# Output of a DFT surrogate for materials that may not exist (not simulated directly)

ML-r2SCAN with HSE06 band edges predicts that a film of Pt2Sn3 on AlSb(001) (remark: this method failed a lab check) has a barrier height ΦBn of 0.96 eV.

ML-r2SCAN with HSE06 band edges predicts that YAu on AlSb(110) (remark: this method failed a lab check) has a barrier height ΦBn of 0.73 eV.

ML-r2SCAN with HSE06 band edges predicts that a film of NbNi3 on Si(100) (remark: this method failed a lab check) has a barrier height ΦBn of 0.50 eV.

ML-r2SCAN with HSE06 band edges gives WN on InGaAs2(001) (remark: this method failed a lab check) a barrier height ΦBn of -0.22 eV.